Estimates, from a fitted model

# ML-estimated band gap energy [electronvolts]; ML-estimated bulk modulus B [gigapascals]
Eu0.01Y0.99PO4: 8.57, 145
Zn0.01Cd0.99As2 (zinc cadmium arsenide): 1.02, 44.2
Tl2Sc4Cu4S9 (thallium scandium copper sulfide): 1.28, 67
Eu2Mg2Ge3O10: 2.89, 100
Tm0.5Ho0.5HO: 4.00, 117
Pb5I6O2: 2.34, 18.7
MnMgMo3S8 (manganese magnesium molybdenum sulfide): 1.00, 72
ZnS3 (P-421m): 2.56, 33.4
RhTe0.576Ge1.344: 0.58, 121
Mg1.9Pt0.1Sn intermetallic: 0.32, 46.4
ordered GaSb0.125As0.875: 1.08, 71
Y0.64In0.13B0.23N0.4Sb0.6: 0.60, 73
Ge0.5Pb0.5Se: 0.79, 38.9
Cr0.8Pb0.2Cl3 (chromium lead chloride): 2.15, 19.3
Cs0.95Rb0.05S (cesium rubidium sulfide): 2.61, 13.8
Ba2AgSi2.1As0.9: 0.43, 48.2
In0.8Tl0.2Sb2Se4Br: 1.34, 27.3
SrAgSb0.02As0.98: 0.60, 54
AlP0.8As0.2: 2.25, 86
In0.927Te0.9S0.1: 0.54, 32.3
GeS0.25Se0.75: 1.27, 37.3
MgPtS3 (magnesium platinum sulfide): 1.43, 74
Sr2BiAs3O11 (P21/c): 3.65, 76
Rb7VP4 (rubidium vanadium phosphide): 0.99, 18.9
Na2EuS2O8: 2.91, 56
Cs2Sn(AsSe3)2: 1.48, 17.5
InP0.4Sb0.6: 0.39, 57
TmMoBrO4: 2.79, 65
Cs2PdSe2 (cesium palladium selenide): 1.57, 27.7
Fe2CoSi2S6O: 1.67, 57
Tm2Si1.92S0.08O7: 7.02, 164
AgGeP: 1.08, 66